Rough figures, taken from calculations and perturbed at random

[approximate HSE06] monoclinic ZrO2 (P21/c), N on O's site next to N on O's site: complex binding energy, N_O(-1) + N_O(-1) → N_O–N_O(-2) = 0.17 eV
[approximate HSE06] α-quartz SiO2 (P3221), Ge on Si's site next to interstitial H: binding energy for Ge_Si(0) + H_i(+1) → Ge_Si–H_i(+1) = 0.22 eV
[approximate HSE06] wurtzite AlN, single Hf atom replacing Al as a nearest neighbour of Ca substituting for Al: neutral complex dissociation energy = 4.21 eV
[approximate HSE06] germanium, interstitial O beside Ga replacing a Ge atom: binding energy (positive if they attract) (Ga_Ge(-1) + O_i(0) → Ga_Ge–O_i(-1)) = -0.06 eV